Estimated by a model fitted to DFT

Crystal & Theory & Remark & Separation work [J m⁻²] \\
\hline
tetragonal Ti$_{5}$Se$_{4}$ (100)/tetragonal dysprosium oxytelluride (103) & ML-r²SCAN+rVV10 & this method failed a lab check: work of separation & 0.86 \\
tetragonal dinickel boride (101)/rhombohedral RbLuO$_{2}$ (10-14) & ML-r²SCAN+rVV10 & this method failed a lab check: work of separation & 1.25 \\
cubic silver (111)/cubic TmMg (110) & ML-r²SCAN+rVV10 & - & 2.35 \\
cubic sodium (110)/tetragonal Ta$_{2}$Ni (110) & ML-r²SCAN+rVV10 & - & 1.49 \\